GeAg2InF8 (P2/m) by ML-r2SCAN meta-GGA => formation energy -2.12 eV per atom
interface of PbZrxSn1−xO3 (x = 0.75) with PbHfO3 on PbZr0.75Sn0.25O3(001) by an ML model of a dielectric-dependent hybrid + SOC (remark: this method failed a lab check) => hole barrier from the first layer into the second -0.09 eV